Estimates, from a fitted model

Columns: ML-estimated static dielectric constant; ML-estimated mean atomic volume [Å³]; ML-estimated bulk modulus [GPa]; ML-estimated energy gap [eV]; ML-estimated enthalpy of formation ΔH_f [eV/atom]
Y2GeS5 is 13.3, 22, 64, 2.40, -1.66
Ti2PbCuO6 is 64, 11.7, 94, 2.29, -2.42
Sr2LaNbS6 is 27.9, 24, 63, 1.56, -1.95
Cd2Ir3O8 is 13.5, 12.1, 185, 0.24, -1.02
Gd3Nb2VO12 is 16.6, 12.8, 149, 4.08, -3.33
Gd4CdN2O12 is 14.4, 12.6, 109, 3.97, -2.43
MnSeMoS6 is 9.8, 23, 24.5, 1.46, -0.51
Pr2RePtO6 is 18.5, 12.9, 173, 1.02, -2.50
Sc0.17Ga1.83O3 is 13.4, 10.5, 190, 5.06, -2.39
Sr5V2Ta2O15 is 19.3, 14.2, 92, 3.36, -3.17
GdSNO4 (P21/c) is 9.1, 13.2, 74, 5.94, -2.22
YInTi2O7 is 44.2, 11.6, 186, 3.49, -3.14
BeSiP2 is 10.2, 16.5, 105, 2.02, -0.50
Y4Cr6B8O27 is 9.5, 9.9, 184, 3.63, -2.90
FeTiTaO6 is 37.9, 11.2, 190, 2.14, -2.77
Mn5Cd6Ge7O25 is 10.1, 12.4, 130, 2.82, -1.86
NO2SrV is 18.4, 14.0, 85, 1.78, -2.32
Pr2Te3O12 is 14.6, 13.4, 114, 3.28, -2.00
Pr2V2B4PbO15 is 12.3, 12.3, 84, 2.93, -2.78
Nd10Te14O is 21.3, 31, 57, 1.11, -1.82
Sn3H8 is 10.7, 15.6, 10.6, 4.12, 0.26
Sr1.98Ca0.02TiO4 is 46.2, 13.6, 136, 3.48, -3.40
Eu2Mg0.94Zn0.06WO6 is 19.0, 12.5, 143, 1.70, -3.02
YbScO3 is 23.1, 12.0, 177, 4.30, -3.84